Estimated by a model fitted to DFT

Formula	System	Theory	Rate-limiting migration barrier [eV]
bulk 2H-WS2	mobile interstitial Pd, q = +2	estimated r2SCAN	1.11